Surrogate-model predictions

estimated r2SCAN+rVV10 predicts that cubic Pd13Te3(100) on top of cubic PbTiO3(100) (remark: this method failed a lab check: work of separation) has a work of separation W_sep of 1.3 J m-2.

estimated r2SCAN+rVV10 predicts that hexagonal Ta2GaC(0001) on top of FeB-type ZrGe(001) has a work of separation W_sep of 3.9 J m-2.

estimated r2SCAN+rVV10 gives orthorhombic Pt2Ge3(201) on top of fcc Co(100) a work of separation W_sep of 3.5 J m-2.

estimated r2SCAN+rVV10 gives β-Mo2N(001) on top of orthorhombic Sr2Ge(001) (remark: this method failed a lab check: work of separation) a work of separation W_sep of 1.6 J m-2.

estimated r2SCAN+rVV10 predicts that tetragonal WO3(001) on top of rhombohedral BaSnF6(10-10) has a work of separation W_sep of 0.3 J m-2.

estimated r2SCAN+rVV10 predicts that Fd-3m C(110) on Pbcm TlF(100) has a work of separation W_sep of 0.5 J m-2.

estimated r2SCAN+rVV10 predicts that hexagonal WC(10-11) on top of fcc Co(111) has a work of separation W_sep of 4.6 J m-2.

estimated r2SCAN+rVV10 predicts that P4/nmm WO3(001) on I-42m Cu2WS4(001) has a work of separation W_sep of 0.3 J m-2.

estimated r2SCAN+rVV10 gives tetragonal TiAlN2(001) [rock salt (100)] on top of rhombohedral Bi2Se3(0001) (remark: this method failed a lab check: work of separation) a work of separation W_sep of 1 J m-2.

estimated r2SCAN+rVV10 predicts that orthorhombic SrSn(111) on top of rutile IrO2(110) has a work of separation W_sep of 2.6 J m-2.

estimated r2SCAN+rVV10 gives hexagonal MgB2(10-11) on top of orthorhombic NbB(111) a work of separation W_sep of 3.3 J m-2.

estimated r2SCAN+rVV10 gives cubic BaNbO3(100) on top of orthorhombic BaGeO3(001) (remark: this method failed a lab check: work of separation) a work of separation W_sep of 1.2 J m-2.

estimated r2SCAN+rVV10 gives tetragonal YSi2(103) on top of monoclinic ZnAs2(010) (remark: this method failed a lab check: work of separation) a work of separation W_sep of 0.7 J m-2.

estimated r2SCAN+rVV10 gives Heusler Co2FeSi(110) on top of perovskite NdScO3(100) (remark: this method failed a lab check: work of separation) a work of separation W_sep of 2 J m-2.

estimated r2SCAN+rVV10 predicts that C40 TaGe2(0001) on top of hexagonal SrCuAs(11-20) (remark: this method failed a lab check: work of separation) has a work of separation W_sep of 1.8 J m-2.

estimated r2SCAN+rVV10 gives P63/mmc Ti(10-11) on P63/mmc Ti2AlC(0001) a work of separation W_sep of 4.2 J m-2.

estimated r2SCAN+rVV10 predicts that rhombohedral LaCuO2(11-20) on top of triclinic HfZrO4(110) [baddeleyite (110)] has a work of separation W_sep of 1.6 J m-2.

estimated r2SCAN+rVV10 predicts that orthorhombic FeAl6(001) on top of rhombohedral Bi2Te2S(0001) (remark: this method failed a lab check: work of separation) has a work of separation W_sep of 0.7 J m-2.

estimated r2SCAN+rVV10 gives rock-salt ThSe(100) on top of CrB-type TaB(001) a work of separation W_sep of 3.1 J m-2.

estimated r2SCAN+rVV10 predicts that hexagonal Ru(0001) on top of cubic NiMnSb(111) has a work of separation W_sep of 4.1 J m-2.

estimated r2SCAN+rVV10 gives Cmcm TiSi2(001) on Fm-3m TaC(100) a work of separation W_sep of 1.9 J m-2.

estimated r2SCAN+rVV10 predicts that Cu(111) on W2C(111) (ζ-Fe2N structure) (remark: this method has passed no lab check, and failed one on pairs that react) has a work of separation W_sep of 3.2 J m-2.

estimated r2SCAN+rVV10 predicts that fcc Au(111) on top of cubic LuMg(100) has a work of separation W_sep of 3.9 J m-2.

estimated r2SCAN+rVV10 gives Ce(001)/NaF(110) (remark: this method failed a lab check: a work of adhesion's change between two substrates) a work of separation W_sep of 0.8 J m-2.

estimated r2SCAN+rVV10 gives cubic LaNi2(110) on top of rock-salt KI(100) (remark: this method failed a lab check: work of separation) a work of separation W_sep of 0.5 J m-2.

estimated r2SCAN+rVV10 predicts that hexagonal Be(0001) on top of hexagonal C(0001) has a work of separation W_sep of 0.4 J m-2.

estimated r2SCAN+rVV10 gives tetragonal Mn2Au(110) on top of hexagonal Ti5Si3(0001) a work of separation W_sep of 3 J m-2.

estimated r2SCAN+rVV10 predicts that hexagonal Zr(0001) on top of delafossite CuCrO2(11-20) (remark: this method failed a lab check: work of separation) has a work of separation W_sep of 3.3 J m-2.

estimated r2SCAN+rVV10 gives hexagonal WN(10-10) on top of orthorhombic Ag3Sn(001) a work of separation W_sep of 1.1 J m-2.

estimated r2SCAN+rVV10 predicts that hexagonal Be(0001) on top of cubic RuAl(110) has a work of separation W_sep of 4.2 J m-2.

estimated r2SCAN+rVV10 gives rhombohedral KLaTe2(10-14) on top of cubic AgSbF6(100) a work of separation W_sep of 0.9 J m-2.

estimated r2SCAN+rVV10 predicts that P63/mmc InGaO3(10-12) on R-3m Sr2NI(10-11) has a work of separation W_sep of 1 J m-2.